# Machine-learning estimates

Calculations on Zn2Sn3O8 (space group P4_332, cubic) with ML-HSE yield a predicted VBM–CBM gap of 3.5 eV.
Calculations on Gd2YLuO6 (space group Ibca, orthorhombic) with ML-HSE yield a predicted VBM–CBM gap of 5.3 eV.